Values estimated by a neural network for materials that may not exist (not first-principles results)

At the ML-r2SCAN level, a-La2O3-SiO2-TiO2 (29.8 mol% TiO2 and 24.2 mol% La2O3, balance SiO2) (remark: a learned potential made the glass) shows a formation energy of -3.32 eV/atom.